Estimates for ideal, clean interfaces

[ML-r2SCAN+rVV10] Ir(001) on Ta2B(101) (CuAl2 structure) (remark: this method has passed no lab check, and failed one on pairs that react): work of separation W_sep = 6.16 J/m²
[ML-r2SCAN+rVV10] Pbcn Mo2C(010) on Pm-3m TbHg(110): work of separation W_sep = 3.32 J/m²
[ML-r2SCAN+rVV10] Pt(111)/CuInTe2(110) (remark: this method failed a lab check: work of separation): work of separation W_sep = 1.98 J/m²
[ML-r2SCAN+rVV10] Rh(110)/Y2O3(110) (remark: this method failed a lab check: work of separation): work of separation W_sep = 2.1 J/m²
[ML-r2SCAN+rVV10] TiSi(001)/WTe2(001): work of separation W_sep = 0.9 J/m²
[ML-r2SCAN+rVV10] PtSn2(111)/HfSi(001): work of separation W_sep = 1.74 J/m²
[ML-r2SCAN+rVV10] Ba(110) coating on KCl(001) (remark: this method failed a lab check: a work of adhesion's change between two substrates): work of separation W_sep = 0.22 J/m²
[ML-r2SCAN+rVV10] Ti(10-10)/MgH2(110) (remark: this method failed a lab check: work of separation): work of separation W_sep = 2.52 J/m²
[ML-r2SCAN+rVV10] BaAg2(011)/Zr3O(0001): work of separation W_sep = 1.87 J/m²
[ML-r2SCAN+rVV10] YCrO3(001)/MgF2(110): work of separation W_sep = 0.83 J/m²
[ML-r2SCAN+rVV10] V3B2(100)/CuNbO3(110) (remark: this method failed a lab check: work of separation): work of separation W_sep = 2.86 J/m²
[ML-r2SCAN+rVV10] P63/mmc Hf2S(0001) on P63/mmc WSe2(0001) (remark: this method failed a lab check: work of separation): work of separation W_sep = 2.03 J/m²
[ML-r2SCAN+rVV10] TiAl(101)/Y4C5(010): work of separation W_sep = 3.12 J/m²
[ML-r2SCAN+rVV10] CrSb(10-10)/ThCl4(001) (remark: this method failed a lab check: work of separation): work of separation W_sep = 0.27 J/m²
[ML-r2SCAN+rVV10] Pd2Si(10-10)/Zr(0001): work of separation W_sep = 4.09 J/m²
[ML-r2SCAN+rVV10] Ge3N4(10-10)/Rb2Te(110): work of separation W_sep = 1.32 J/m²